Surrogate-model predictions (not calculations)

formula & symmetry & method & result \\
\hline
Ba3(BiO3)P & P-1 & ML-r2SCAN & strongest infrared line's intensity 1121 km/mol \\
VOF3 & Aem2 & ML-r2SCAN with spin–orbit coupling & valence spin splitting 0.01 meV \\
Mg2CdS3 & Fdd2 & ML-LDA & Young's modulus 51 GPa \\
C2H4N6O2 & C2/c & ML-r2SCAN & total infrared intensity 4784 km/mol \\
Mg2Sn3O8 & P6_3mc & ML-r2SCAN & highest phonon frequency 698 cm-1 \\
Ca2GeBr6 & P-31m & ML-r2SCAN+rVV10 shifted to the HSE06 gap & birefringence at long wavelengths 0.053 \\
Sr3Lu2UO9 & P-3m1 & ML-r2SCAN shifted to the HSE06 gap & onset of direct absorption at 1 per μm 4.29 eV \\
Sr2Y6Ru & Fm-3m & ML-r2SCAN & interband ε2 (5 eV) 3.27 \\